# ML estimates for possibly hypothetical materials (not simulated directly)

| crystal | theory | result |
|---|---|---|
| cubic barium fluoride (111)/orthorhombic silver sulfate (001) | ML-r2SCAN+rVV10 with HSE06 band edges | VBO (BaF₂ relative to Ag₂SO₄) -2.8 eV |
| tetragonal Si₃Ge(210) [diamond structure (310)]/tetragonal lithium hydroxide (001) | ML-r2SCAN+rVV10 with HSE06 band edges | VBO (Si₃Ge relative to LiOH) 1.6 eV |
| rhombohedral RbYS₂(101̄4)/orthorhombic yttrium borate (100) | ML-r2SCAN+rVV10 with HSE06 band edges | VBO (RbYS₂ relative to YBO₃) 1.9 eV |
| rhombohedral sodium lutetium sulfide (101̄4)/hexagonal Ba₄Ta₂O₉(0001) | ML-r2SCAN+rVV10 with HSE06 band edges | VBO (NaLuS₂ relative to Ba₄Ta₂O₉) 0.6 eV |